Approximate values from a learned model for known or invented materials.

ML-r2SCAN predicts that the (110) surface of LiIn3Rh2 [Fd-3m] has a surface energy of 1.06 J/m2.
ML-r2SCAN+rVV10 with HSE06 band edges gives Pnma PdGe(111) on P-3m1 La2O3(0001) (remark: this method failed a lab check) an electron barrier of 2.39 eV.
ML-r2SCAN+rVV10 predicts that CoKNpSe3 [P21/m] has a hole mass of 3.19 m_e.
ML-r2SCAN predicts that a-Ag0.21Ge0.11Sb0.3Se0.38 (remark: a learned potential made the glass) has a static dielectric constant of 28.7.
ML-r2SCAN with HSE06 band edges gives the Si (100)/VPd2 interface, with interfacial Ge (remark: this method failed a lab check) an electron barrier of 0.62 eV.
ML-r2SCAN predicts that Eu2Pt3Zr5 [Cmc21] has a predicted band gap of 0.00 eV.
ML-r2SCAN gives a crystalline Al3Pt gate on HfO2, with 2 interfacial O atoms per nm² (remark: a learned potential made the glass) a unrelaxed work of separation of 2.89 J/m².
ML-r2SCAN+rVV10 gives the (10-10) surface plane of InLa3MnS7 [P63] a surface energy of 0.81 J/m2.